Estimated by a model fitted to DFT

When Pnnm CuSe2(010) on P6/mmm CoSn(0001) is calculated with ML-r2SCAN+rVV10, the interfacial work of separation is 2.11 J m⁻².

We ran ML-r2SCAN+rVV10 on the FeNi3 (100) (Pm-3m)/Na2Te (111) (Fm-3m) interface (remark: this method failed a lab check: work of separation) and found that its interfacial work of separation is 0.9 J m⁻².

When the RbTbSe2 (10-11) (R-3m)/K2PdCl4 (111) (P4/mmm) interface is calculated with ML-r2SCAN+rVV10, the interfacial work of separation is 0.6 J m⁻².

We ran ML-r2SCAN+rVV10 on Pm-3m YbPd(110) on C2/m Lu2Si2O7(110) (remark: this method failed a lab check: work of separation) and found that its interfacial work of separation is 1.26 J m⁻².

When the HfO2 (001) (P42/nmc)/Sr4As2O (001) (I4/mmm) interface is calculated with ML-r2SCAN+rVV10, the interfacial work of separation is 1.2 J m⁻².

When the ScPt (110) (Pm-3m)/ScRh3 (110) (Pm-3m) interface is calculated with ML-r2SCAN+rVV10, the interfacial work of separation is 3.76 J m⁻².

When P4/mmm CoPt(100) on C2/m NbSb2(20-1) is calculated with ML-r2SCAN+rVV10, the interfacial work of separation is 3.25 J m⁻².

When the Fe3Si (110) (Fm-3m)/Li2Te (111) (Fm-3m) interface is calculated with ML-r2SCAN+rVV10 (remark: this method failed a lab check: work of separation), the interfacial work of separation is 0.8 J m⁻².

We ran ML-r2SCAN+rVV10 on Im-3m Li(100) on P63mc MgTe(11-20) (remark: this method failed a lab check: work of separation) and found that its interfacial work of separation is 0.78 J m⁻².

We ran ML-r2SCAN+rVV10 on the Sc3InN (100) (Pm-3m)/V8N (100) (P42/mnm) interface and found that its interfacial work of separation is 3.61 J m⁻².

We ran ML-r2SCAN+rVV10 on Cmmm Nb5B6(010) on P6/mmm HfB2(10-11) and found that its interfacial work of separation is 4.12 J m⁻².

When the MgB2 (0001) (P6/mmm)/CuAl2 (110) (I4/mcm) interface is calculated with ML-r2SCAN+rVV10, the interfacial work of separation is 3.82 J m⁻².

When the Ru (10-10) (P63/mmc)/YGa2 (10-11) (P6/mmm) interface is calculated with ML-r2SCAN+rVV10, the interfacial work of separation is 3.73 J m⁻².

We ran ML-r2SCAN+rVV10 on the SrGd2O4 (001) (Pnma)/BeTe (110) (F-43m) interface and found that its interfacial work of separation is 0.73 J m⁻².

We ran ML-r2SCAN+rVV10 on the Pt3Ge (211) (I4/mcm)/B13C2 (01-15) (R-3m) interface and found that its interfacial work of separation is 3.68 J m⁻².

We ran ML-r2SCAN+rVV10 on the NbO (100) (Pm-3m)/CdTe (100) (F-43m) interface (remark: this method failed a lab check: work of separation) and found that its interfacial work of separation is 1.67 J m⁻².

We ran ML-r2SCAN+rVV10 on the W (100) (Im-3m)/MgBr2 (0001) (P-3m1) interface (remark: this method failed a lab check: work of separation) and found that its interfacial work of separation is 0.61 J m⁻².

When the Sr (10-10) (P63/mmc)/ZrB12 (110) (Fm-3m) interface is calculated with ML-r2SCAN+rVV10, the interfacial work of separation is 2.74 J m⁻².

We ran ML-r2SCAN+rVV10 on P63/mmc Nb2AlC(0001) on P63mc GaN(0001)A (remark: this method failed a lab check: work of separation) and found that its interfacial work of separation is 4.6 J m⁻².

When I4/mmm TaNi2(110) on Pnma Sn2S3(001) is calculated with ML-r2SCAN+rVV10 (remark: this method failed a lab check: work of separation), the interfacial work of separation is 2.5 J m⁻².

When a Ca (001) coating on HfSi (111) is calculated with ML-r2SCAN+rVV10 (remark: this method has passed no lab check, and failed one on pairs that react), the interfacial work of separation is 1.74 J m⁻².

We ran ML-r2SCAN+rVV10 on the Ti5Al2C3 (0001) (R-3m)/FePt (101) (P4/mmm) interface and found that its interfacial work of separation is 4.74 J m⁻².

When I4/mcm V5Si3(101) on P63/mmc Na3Sb(10-10) is calculated with ML-r2SCAN+rVV10 (remark: this method failed a lab check: work of separation), the interfacial work of separation is 1.17 J m⁻².

When the Mn2Au (103) (I4/mmm)/Na3AgO2 (011) (Ibam) interface is calculated with ML-r2SCAN+rVV10 (remark: this method failed a lab check: work of separation), the interfacial work of separation is 1.62 J m⁻².

We ran ML-r2SCAN+rVV10 on Ce(111) on GeO2(110) (rutile structure) (remark: this method failed a lab check: a work of adhesion's change between two substrates) and found that its interfacial work of separation is 2.59 J m⁻².

We ran ML-r2SCAN+rVV10 on the KLaTe2 (0001) (R-3m)/Si2N2O (100) (Cmc21) interface and found that its interfacial work of separation is 0.72 J m⁻².

When the HfO2 (100) (Pca21)/CdCN2 (01-12) (R-3m) interface is calculated with ML-r2SCAN+rVV10, the interfacial work of separation is 1.04 J m⁻².

When I4/m Nb21S8(100) on P4/nmm BaHBr(001) is calculated with ML-r2SCAN+rVV10 (remark: this method failed a lab check: work of separation), the interfacial work of separation is 0.61 J m⁻².

We ran ML-r2SCAN+rVV10 on the Cr3C2 (001) (Pnma)/BaPd (010) (Cmcm) interface and found that its interfacial work of separation is 1.43 J m⁻².

We ran ML-r2SCAN+rVV10 on the Ti3Se4 (10-10) (P63/m)/YAlO3 (100) (Pnma) interface (remark: this method failed a lab check: work of separation) and found that its interfacial work of separation is 1.49 J m⁻².

We ran ML-r2SCAN+rVV10 on P4/mbm V3B2(100) on Pnnm RuP2(101) (remark: this method failed a lab check: work of separation) and found that its interfacial work of separation is 4.64 J m⁻².

When the NiSb2 (010) (Pnnm)/Li3N (10-10) (P6/mmm) interface is calculated with ML-r2SCAN+rVV10 (remark: this method failed a lab check: work of separation), the interfacial work of separation is 0.79 J m⁻².